Predictions of a model fitted to DFT for materials that may not exist (not calculations).

CdI2O6 bilayer by ML-r²SCAN+rVV10 (remark: this method failed a lab check) -> interfacial work of separation 0.789 J m⁻²
bilayer ZnI2 (group 166) by ML-r²SCAN+rVV10 (remark: this method failed a lab check) -> interfacial work of separation 0.189 J m⁻²
VPS3 bilayer by ML-r²SCAN+rVV10 (remark: this method failed a lab check) -> interfacial work of separation 0.264 J m⁻²
Hg3TeSe4I bilayer by ML-r²SCAN+rVV10 (remark: this method failed a lab check) -> interfacial work of separation 0.359 J m⁻²